Estimated by a model fitted to DFT

## P6/mmm HfB2(0001) on C2/m CoGe(001)
ML-estimated r2SCAN+rVV10 results
work of separation: 4.62 J/m²

## hexagonal AlN(0001)B with a hexagonal Ta4AlC3(0001) overlayer
ML-estimated r2SCAN+rVV10 results
remark: this method failed a lab check: work of separation
work of separation: 4.16 J/m²

## hexagonal Ni3N(11-21) with a hexagonal YSi2(11-20) overlayer
ML-estimated r2SCAN+rVV10 results
work of separation: 3.33 J/m²

## monoclinic Nb2O5(100) with an orthorhombic RuB2(001) overlayer
ML-estimated r2SCAN+rVV10 results
remark: this method failed a lab check: work of separation
work of separation: 1.85 J/m²

## hexagonal BaAg5(10-10) with an orthorhombic Ni2Ge(101) overlayer
ML-estimated r2SCAN+rVV10 results
work of separation: 1.87 J/m²

## tetragonal Nb21S8(110) with a cubic Li(110) overlayer
ML-estimated r2SCAN+rVV10 results
work of separation: 2.03 J/m²

## I4/mcm W2B(211) on P4/nmm LaOBr(001)
ML-estimated r2SCAN+rVV10 results
remark: this method failed a lab check: work of separation
work of separation: 0.51 J/m²

## orthorhombic RuAl2(111) with a tetragonal TiAl(001) overlayer
ML-estimated r2SCAN+rVV10 results
remark: this method failed a lab check: work of separation
work of separation: 3.41 J/m²

## film of Ni(001) on Li3PO4(010) (lithiophosphate type)
ML-estimated r2SCAN+rVV10 results
remark: this method failed a lab check: a work of adhesion's change between two substrates
work of separation: 0.91 J/m²

## orthorhombic AlGaN2(010) [wurtzite (10-10)] with a tetragonal TaMoN(001) overlayer
ML-estimated r2SCAN+rVV10 results
remark: this method failed a lab check: work of separation
work of separation: 1.94 J/m²

## trigonal La2O3(0001) with an orthorhombic Hf3AlN(001) overlayer
ML-estimated r2SCAN+rVV10 results
remark: this method failed a lab check: work of separation
work of separation: 1.66 J/m²

## cubic CsF(110) with a cubic RbBr(110) overlayer
ML-estimated r2SCAN+rVV10 results
work of separation: 0.3 J/m²